# Predictions of a model fitted to DFT for possibly hypothetical materials

| Crystal | Theory | Remark | Estimated E<sub>g</sub> (Tauc) [eV] |
|---|---|---|---|
| amorphous Hf–Zr–Si–Al–O (14.3 at.% Hf, 9.5 at.% Zr, 6.5 at.% Si, 3.7 at.% Al and 66 at.% O) | ML-r²SCAN with HSE06's shift | a learned potential made the glass; this method failed a lab check | 5.5 |
| amorphous Ta–Ti–Zr–O (13.1 at.% Ta, 10.3 at.% Ti, 7.8 at.% Zr and 68.8 at.% O) | ML-r²SCAN with HSE06's shift | a learned potential made the glass; this method failed a lab check | 4.3 |
| amorphous Zr–Hf–Al–O (28.8 at.% Zr, 3.7 at.% Hf, 1 at.% Al and 66.5 at.% O) | ML-r²SCAN with HSE06's shift | a learned potential made the glass; this method failed a lab check | 5.1 |
| amorphous Pb–Na–B–Sr–O (29.3 at.% Pb, 11.8 at.% Na, 6.2 at.% B, 4.1 at.% Sr and 48.6 at.% O) | ML-r²SCAN with HSE06's shift | a learned potential made the glass; this method failed a lab check | 2.7 |
| amorphous LaSiTe (atomic ratio La:Si:Te = 6:23:71) | ML-r²SCAN with HSE06's shift | a learned potential made the glass; this method failed a lab check | 1.0 |
| amorphous Zr–Si–O (21.7 at.% Zr, 11.7 at.% Si and 66.7 at.% O) | ML-r²SCAN with HSE06's shift | a learned potential made the glass; this method failed a lab check | 5.4 |
| amorphous La–Si–Al–O (21 at.% La, 12.4 at.% Si, 4.1 at.% Al and 62.5 at.% O) | ML-r²SCAN with HSE06's shift | a learned potential made the glass; this method failed a lab check | 6.0 |
| amorphous Zr92Al8 oxide | ML-r²SCAN with HSE06's shift | a learned potential made the glass; this method failed a lab check | 5.1 |
| amorphous GeTeS (atomic ratio Ge:Te:S = 26:13:61) | ML-r²SCAN with HSE06's shift | a learned potential made the glass; this method failed a lab check | 1.7 |
| amorphous GeAsTeSe (atomic ratio Ge:As:Te:Se = 21:51:20:8) | ML-r²SCAN with HSE06's shift | a learned potential made the glass; this method failed a lab check | 0.7 |
| amorphous AlGaSe<sub>2</sub> | ML-r²SCAN with HSE06's shift | a learned potential made the glass; this method failed a lab check | 2.0 |
| amorphous Al–Sr–Ta–Nb–O (14 at.% Al, 9.9 at.% Sr, 6.6 at.% Ta, 6.3 at.% Nb and 63.2 at.% O) | ML-r²SCAN with HSE06's shift | a learned potential made the glass; this method failed a lab check | 4.8 |